Crystal & Symmetry & System & Method & Activation barrier for hopping [eV] \\
\hline
orthorhombic Yb$_{2}$CrGe$_{2}$ & Immm, #71 & Ge$_{i}$ migration, path: the easiest & ML-r2SCAN on a learned potential's paths & 0.57 \\